Surrogate-model predictions for known or invented materials (not simulated directly)

ML-HSE06 predicts that C substituting for N (C_N) in monoclinic Li3BN2 (remark: further charges may be stable) has a (1-/0) defect level above the top of the valence band of 1.71 eV.

ML-DD-RSH-CAM gives Ga on Si's site in Ru2Si3 in Pbcn (remark: further charges may be stable) a (1-/0) defect level above the top of the valence band of 0.00 eV.

ML-HSE06 gives Rh on La's site in La4Si2O7Se3 in I41/amd (remark: further charges may be stable) a (1-/0) defect level above the top of the valence band of 0.77 eV.

ML-r²SCAN with HSE06 band edges predicts that As substituting for O (As_O) in Y2O3 in P-3m1, no. 164 (remark: further charges may be stable) has a (1-/0) defect level above the top of the valence band of 2.79 eV.

ML-HSE06 predicts that Si on Mg's site in Sr4MgSi2N6 in Fddd (remark: further charges may be stable) has a (1-/0) defect level above the top of the valence band of 2.81 eV.

ML-r²SCAN with HSE06 band edges gives Mg on La's site in LaSiBO5 in P31 (remark: further charges may be stable) a (1-/0) defect level above the top of the valence band of 1.65 eV.

ML-DD-RSH-CAM gives the N self-interstitial (N_i) in TbY3Mo4N12 in C2, no. 5 (remark: further charges may be stable; 4f levels left out) a (1-/0) defect level above the top of the valence band of 2.03 eV.

ML-HSE06 predicts that Nd substituting for La (Nd_La) in La2AgInS5 in Cmc21, no. 36 (remark: further charges may be stable; 4f levels left out) has a (1-/0) defect level above the top of the valence band of 2.07 eV.

ML-r²SCAN with HSE06 band edges predicts that Ge on Li's site in Li8PbO6 in R-3 (remark: further charges may be stable) has a (1-/0) defect level above the top of the valence band of 3.39 eV.

ML-HSE06 gives Sb substituting for Te (Sb_Te) in Cu3Ga3Te4Se2 in C2, no. 5 (remark: further charges may be stable) a (1-/0) defect level above the top of the valence band of 0.09 eV.

ML-r²SCAN+rVV10 with HSE06 band edges predicts that Br substituting for S (Br_S) in SrY2S4 in Cmcm, no. 63 (remark: further charges may be stable) has a (1-/0) defect level above the top of the valence band of 2.73 eV.

ML-r²SCAN with HSE06 band edges gives S on Zn's site in ZnBeS2 in Pna21 (remark: further charges may be stable) a (1-/0) defect level above the top of the valence band of 2.11 eV.